In place of calculations or measurements, all entries below give a machine-learned model's estimate of what the named method would yield. Some random noise has been added.

In the case of the Na(110)/TiO2-ended SrTiO3(001) (cubic perovskite structure) boundary decorated with 4.9 atoms of S per square nanometre (remark: this method failed a lab check: a work of adhesion's change between two substrates), the relaxed adhesion energy (work per area to split the interface, minimized over which surface keeps the impurity) from surrogate r2SCAN+rVV10 is about 1.6 J/m2.
For a system consisting of Cd(0001) in contact with ZrO2(111) (baddeleyite structure) across an interface containing 4.7 atoms/nm² of B (remark: not checked against measurements), the surrogate r2SCAN relaxed separation energy per unit area is 0.0 J/m2.
Surrogate HSE06 predicts the binding energy (energy released when two neutral defects form a neutral pair) for the first-neighbour pair formed by the Br_Si substitutional defect and In on the Si sublattice in SiGe, ordered as zinc blende (the real alloy is random) to be 1.4 eV.
With surrogate r2SCAN, the segregation energy for one Ta atom in an interstitial position at the buried interface of Ni5Ga3-covered Si(111) (remark: an idealized interface) is -2.7 eV.
Density functional theory with surrogate r2SCAN puts the interface segregation energy (referenced to the dopant inside the semiconductor, negative if the best interface site attracts it) for a substitutional Be atom at the junction of YPd3 (relaxed from COD 1522384) and Si(001) (remark: an idealized interface) at -1.42 eV.
The value we adopt for the surrogate r2SCAN dopant segregation energy (positive if the dopant prefers the semiconductor interior to every interface site) of the Li_i defect at the interface that Si(110) forms with Nb3Pt (relaxed from COD 1538015) (remark: an idealized interface) is about -0.45 eV.
Surrogate HSE06 | SiGe, ordered as zinc blende (the real alloy is random) containing Sr substituting for Ge and vanadium at a site normally held by Ge as nearest neighbours | complex binding energy (sum of the two neutral formation energies minus that of the neutral pair) | about 1.7 eV
For reference, the surrogate HSE06 pair binding energy (neutral charge states, negative if unbound) for the first-neighbour pair formed by Fe on the W sublattice and substitutional vanadium on the W site in monolayer WS2 is 1.0 eV.
The binding energy (drop in energy from two distant neutral defects to one neutral pair) for the nearest-neighbour pair of a substitutional Ni atom and Ag on the Ge sublattice in Ge (Fd-3m), according to surrogate HSE06, is 0.5 eV.
Based on surrogate r2SCAN+rVV10, the relaxed separation work for an overlayer of Ir(111) on spinel-type ZnGa2O4(001) with 8.0 atoms/nm² of H at the buried interface (remark: this method failed a lab check: a work of adhesion's change between two substrates) is estimated at about 0.8 J/m².
The value we adopt for the surrogate r2SCAN+rVV10 work of adhesion (energy per area to part the interface into relaxed surfaces, leaving the impurity where the energy is lower) of the Pd(001)/tugarinovite-type MoO2(100) stack with 8.5 atoms of Al per square nanometre between the layers (remark: this method has passed no lab check, and failed one on pairs that react) is 2.38 J/m².
We consider substitutional In at the Si(001) face beneath a layer of Ta2C (remark: an idealized interface), for which the surrogate r2SCAN interfacial segregation energy (energy at the preferred interface site, taking the semiconductor interior as zero) is -0.99 eV.
For the interfacial segregation energy of an interface between amorphous AlO1.29N0.14 and Si(001) containing substitutional Bi on the Si site (remark: an idealized interface; a learned potential made the glass), surrogate r2SCAN yields -0.42 eV.
[surrogate HSE06] The binding energy for the nearest-neighbour configuration of the Sb_Sn substitutional defect and a single Al interstitial in rutile SnO2 (remark: all defects neutral) is -0.30 eV.
We consider an extra O atom between lattice sites attached to a complex of one vacancy and three Sn on adjoining lattice sites in germanium, for which the surrogate HSE06 capture energy (drop in energy on adding one neutral interstitial to the neutral cluster) is 1.76 eV.
